Surrogate-model predictions

[ML-estimated r²SCAN+rVV10] Im-3m W(110) on P6/mmm SrAg5(0001): work of separation per unit area = 2.92 J/m2
[ML-estimated r²SCAN+rVV10] MoC(10-10) (P-6m2) grown on Gd2BiO2(101) (I4/mmm): work of separation per unit area = 1.86 J/m2
[ML-estimated r²SCAN+rVV10] ZrRu(100) (Pm-3m) grown on VRh3(110) (Pm-3m): work of separation per unit area = 5.01 J/m2
[ML-estimated r²SCAN+rVV10] R3m CsGeI3(11-20) on Pmc21 ScAlN2(010) [wurtzite (10-10)]: work of separation per unit area = 1.41 J/m2
[ML-estimated r²SCAN+rVV10] KNdS2(10-14) (R-3m) grown on Ba2PdF6(100) (Cmce): work of separation per unit area = 1.03 J/m2
[ML-estimated r²SCAN+rVV10] TiSi2(021) (Cmcm) grown on MnIr(112) (P4/mmm): work of separation per unit area = 4.01 J/m2
[ML-estimated r²SCAN+rVV10] ZrC(100) (Fm-3m) grown on LaAlO3(01-12) (R-3c) (remark: this method failed a lab check: work of separation): work of separation per unit area = 1.08 J/m2
[ML-estimated r²SCAN+rVV10] YPO4(100) (I4_1/amd) grown on Cu2CdGeTe4(110) (I-42m): work of separation per unit area = 0.54 J/m2